Estimated by a model fitted to DFT

HfO2 (Pca21), K at an interstitial site immediately neighbouring an extra H atom between lattice sites / surrogate HSE06 / binding energy in the neutral charge state: 3.62 eV